Approximate values: calculated results with some random noise added.

This section concerns Mn(i) diffusion in boron nitride (P63/mmc, #194, hexagonal, net charge 0, unpaired electrons: 3), whose (0 0 1) in-plane migration barrier in approximate DFT-HSE06 is about 0.5 eV.
Note on S(i) diffusion in boron arsenide (F-43m, #216, zinc-blende, net charge 0): three-dimensional migration energy with approximate DFT-r2SCAN is 1.31 eV.
As for a complex of a lithium-on-gallium substitution and a carbon-on-oxygen substitution in β-gallium oxide (C2/m, #12) (remark: C_O–Li_Ga(0) has rearranged away from the named sites), the pair binding energy (neutral pair from neutral constituents, positive means attraction) with approximate DFT-HSE06 comes out at 3.8 eV.
With exchange and correlation described by approximate r2SCAN+rVV10, the work of separation (WoS) for P63/mmc WB2(0001) on Cmcm ZrSi(111) is about 4.79 J/m2.
For reference, the approximate DFT-HSE06 E_seg (relative to bulk InP) for sulfur substituted for arsenic or phosphorus at the interface between In0.5Al0.5As and the InP(001) substrate (1.43×10¹⁴ per cm²) is about 0.01 eV.
